ML estimates for possibly hypothetical materials

## Nb6InBi (Pm-3, #200)
ML-r²SCAN results
interband ε2 (5 eV): 10.2

## MnAl15Zn6P29Rh3 (Immm, #71)
ML-r²SCAN results
interband ε2 (5 eV): 13.0

## Mn3Cr8Al (P3m1, #156)
ML-r²SCAN results
interband ε2 (5 eV): 10.5

## ZrNi2Ir (P4/mmm, #123)
ML-r²SCAN results
interband ε2 (5 eV): 9.8

## ThHfZr2C4 (R3m)
ML-r²SCAN results
interband ε2 (5 eV): 9.5

## Sc4C2Cl5 (Immm, #71)
ML-r²SCAN+rVV10 results
interband ε2 (5 eV): 2.99

## LaMgTa4Mn6 (Cmmm, #65)
ML-r²SCAN results
interband ε2 (5 eV): 10.1

## La3PdIn2Al3 (P-62m)
ML-r²SCAN results
interband ε2 (5 eV): 7.49

## EuPdGe (P21/c, #14)
ML-r²SCAN results
interband ε2 (5 eV): 6.57

## LaZrNb2 (Imma)
ML-r²SCAN results
interband ε2 (5 eV): 8.8

## Mg3FeC4 (Immm, #71)
ML-r²SCAN results
interband ε2 (5 eV): 6.24

## Ni21SnB20 (Pm-3m, #221)
ML-r²SCAN results
interband ε2 (5 eV): 8.47

## Hf6Zr2Ga3PdRh4 (Amm2, #38)
ML-r²SCAN results
interband ε2 (5 eV): 11.1

## Mg2Ir2P (P4/mbm, #127)
ML-r²SCAN results
interband ε2 (5 eV): 8.40

## Lu2Pt2Pb (P4/mbm, #127)
ML-r²SCAN results
interband ε2 (5 eV): 7.55

## Mg2Au3Ga (P2/m)
ML-r²SCAN results
interband ε2 (5 eV): 3.25

## Sr2Pd3SnP2 (Immm, #71)
ML-r²SCAN results
interband ε2 (5 eV): 5.93

## Ti8CdH4 (P6/mmm, #191)
ML-r²SCAN results
interband ε2 (5 eV): 6.17

## CoAl2Ge2 (P-3m1, #164)
ML-r²SCAN results
interband ε2 (5 eV): 12.6

## ZrIn3Mn2 (P4/mmm)
ML-r²SCAN results
interband ε2 (5 eV): 9.9

## Al5MnPt4 (P4/mmm, #123)
ML-r²SCAN results
interband ε2 (5 eV): 6.87

## Zr5Cr10CoIr2Pt3 (Pm-3m)
ML-r²SCAN results
interband ε2 (5 eV): 11.0

## InCu12Au3 (Pm-3m)
ML-r²SCAN results
interband ε2 (5 eV): 5.34

## Sc2Rh3Ga (P63/mmc, #194)
ML-r²SCAN results
interband ε2 (5 eV): 7.38